These calculated values have been blurred a little, so none is exact.

The predicted segregation energy (from the interior of Si) for Na_i at the Si0.75Ge0.25/Si(001) heterointerface (1.69×10¹⁴ per cm²) (remark: the alloy is an ordered stand-in), using approximate r²SCAN, is -0.10 eV.
This section concerns Bi on Ge's site next to Ga on Ge's site in diamond-cubic Ge (Fd-3m), whose binding energy (positive if they attract) (between neutral defects) in approximate HSE is 1.3 eV.
The predicted migration barrier (within the (0 0 1) plane) for migration of the Ca_Zn–V_Zn pair in ZnO (2- charge state), using approximate r²SCAN, is 0.97 eV.
Estimated migration barrier (within the (0 0 1) plane) for Ge migration by the vacancy mechanism in Al2O3 (R-3c, corundum, on Al's site, paired with a vacancy of Al, charge -2) (approximate HSE): about 2.23 eV.
The approximate r2SCAN+rVV10 with HSE06 band edges value of the hole barrier from the lower sheet into the upper for MgAl2Se4 on HgI2 (remark: this method failed a lab check: barrier for holes) is -0.92 eV.
Method: approximate r²SCAN; property: unrelaxed work of separation; structure: crystalline IrZn on amorphous ZrO2 with 7 O/nm² between them (remark: a learned potential made the glass); value: about 2.68 J/m².
Estimated activation energy of diffusion for migration of the Re_Ta–V_Ta pair in Ta (Im-3m, bcc) (approximate r²SCAN): 5.29 eV.
Going by approximate HSE, the transition level below conduction band (0/-2) for the Y–O complex (Y_Ca–O_F) in α-CaF2 (remark: the host may rearrange around O_F–Y_Ca(-2)) should be 0.1 eV.
Within approximate HSE, the binding energy (positive if they attract) (between neutral defects) for the vacancy–Zn complex (V_In–Zn_In) in cubic In2O3 (remark: the host may rearrange around Zn_In–v_In(0)) comes to 1.16 eV.
Approximate HSE transition level above valence band (+3/+2) for the H–N complex (H_i–N_O) in monoclinic Ga2O3: 0.8 eV.
The conduction offset (film less substrate) obtained with approximate r2SCAN+rVV10 with HSE06 band edges for SrMg2Bi2 (0001) [P-3m1] with a CaIn2P2 (0001) [P63/mmc] overlayer is 0.4 eV.
Using approximate r²SCAN, we find that the migration barrier (in all three dimensions) for P migration by the interstitial mechanism in GaAs (F-43m, zinc-blende, charge +1) is 0.65 eV.
